Estimates from a network trained on simulations:

Formula  Symmetry  Functional  Result
amorphous Si70Sc17Al13 oxynitride with 26% N  -  an ML model of a learned potential  density 2.75 g/cm³
Mn2(BO3)F  Pnma  ML-r2SCAN+U+rVV10 and HSE06  electronic permittivity 2.96